Estimated by a model fitted to DFT

hexagonal Mg (0001) on rhombohedral KSmS2 (0001) by surrogate r2SCAN+rVV10 (remark: this method failed a lab check: work of separation) -> work of interfacial separation 0.16 J/m^2
hexagonal FeSn (20-21) on bcc W (110) by surrogate r2SCAN+rVV10 -> work of interfacial separation 3.4 J/m^2
A15 Cr3Si (110) on tetragonal Ta2Ni (211) by surrogate r2SCAN+rVV10 -> work of interfacial separation 5.42 J/m^2
orthorhombic MoP2 (010) on monoclinic Ca3V2O8 (201) by surrogate r2SCAN+rVV10 (remark: this method failed a lab check: work of separation) -> work of interfacial separation 0.57 J/m^2